ML-DFT (r2SCAN) gives Y4PtAg (P4/mmm) an elastic shear modulus of 28.9 GPa.
ML-r2SCAN+rVV10 with HSE06 band edges predicts that Pbcn Mo2C(111) on P63mc ZnSe(0001)A (remark: this method failed a lab check) has a barrier height ΦBn of 0.93 eV.